Surrogate-model predictions

formula & method & remark & ideal work of separation [J m-2] \\
\hline
P-3m1 PtSe2(0001) on Pm-3m TbMg(100) & estimated r2SCAN+rVV10 & - & 2.8 \\
Fm-3m ThSe(100) on Fm-3m Al(100) & estimated r2SCAN+rVV10 & - & 1.4 \\
Ir (001)/Mo-ended SrMoO$_3$ (001) & estimated r2SCAN+rVV10 & this method has passed no lab check, and failed one on pairs that react & 3.2 \\
Cu (001)/NiSi (210) & estimated r2SCAN+rVV10 & this method has passed no lab check, and failed one on pairs that react & 3 \\
Pd (001)/V-ended VB$_2$ (0001) & estimated r2SCAN+rVV10 & this method has passed no lab check, and failed one on pairs that react & 5.6 \\
orthorhombic ZrGe$_2$ (010)/cubic YMg (100) interface & estimated r2SCAN+rVV10 & - & 3.5 \\
hexagonal HfB$_2$ (11-20)/cubic V (100) interface & estimated r2SCAN+rVV10 & - & 5.2 \\
cubic Au (111)/orthorhombic Y$_4$C$_5$ (010) interface & estimated r2SCAN+rVV10 & - & 2.5 \\